* Sr2SmNbO6 (P21/c): ML-r²SCAN bulk modulus 143 GPa
* Sr8Ga3N8 (C2/m): ML-r²SCAN bulk modulus 68 GPa
* Zr14CrMo (C2/m): ML-r²SCAN bulk modulus 93 GPa
* LiMn2CrO4 (I-42m): ML-r2SCAN+U bulk modulus 114 GPa
* Y5In3Sb3Pd2 (Pca21): ML-r²SCAN bulk modulus 75 GPa
* Cr5Co3F12 (P-62m): ML-r2SCAN+U bulk modulus 68 GPa
* CdCo2Se4 (Fd-3m): ML-r2SCAN+rVV10 bulk modulus 95 GPa
* Mg8PtAg2 (C2/m): ML-r²SCAN bulk modulus 57 GPa